Machine-learning estimates, not calculations

At the surrogate r2SCAN+rVV10 level, WSi$_{2}$(101) deposited on Ti$_{3}$AlC(110) shows a work of separation of 5.08 J m-2.
At the surrogate r2SCAN+rVV10 level, Ta$_{3}$N$_{5}$(001) deposited on Sr$_{2}$B$_{2}$O$_{5}$(101) shows a work of separation of 1.66 J m-2.
According to surrogate r2SCAN+rVV10, CoSi(100) deposited on TiSi(210) has a work of separation of 3.08 J m-2.
At the surrogate r2SCAN+rVV10 level, Co$_{2}$B(101) deposited on WN(0001) shows a work of separation of 5.93 J m-2.